## PbFeAl3O7 (P21)
ML-HSE06 with spin-orbit coupling where it matters, over all directions results
conduction-band effective mass: 22.6 m0

## β-Ga1.75In0.25O3/β-Ga1.25Al0.75O3 heterojunction (substrate: β-Al0.25In0.25Ga1.5O3(001))
an ML model of a dielectric-dependent hybrid + SOC results
remark: this method failed a lab check
CBO (second layer − the first layer): 0.73 eV

## MnCo3Al2 (P-3m1)
ML-r2SCAN results
predicted E_gap: 0.00 eV

## Pd9SnAl2 (#123), (111) face
ML-PBEsol results
work function Φ: 4.69 eV

## Sc5GaFe4Ge2Bi3 (#8), (010) face
ML-r2SCAN results
work function Φ: 3.89 eV

## amorphous B24.8Y15.2O60
ML-r2SCAN with HSE06's shift results
remark: a learned potential made the glass; this method failed a lab check
predicted optical band gap (Tauc): 6.55 eV

## BaY7Cd3F29 (R32)
ML-r2SCAN results
static dielectric constant ε_0: 10.5

## amorphous Dy0.9Sc0.1O0.91N0.39 on 4H-SiC
ML-r2SCAN with hybrid band edges results
remark: a learned potential made the glass; this method failed a lab check; 4f levels left out
ΔE_c (barrier for electrons): -0.34 eV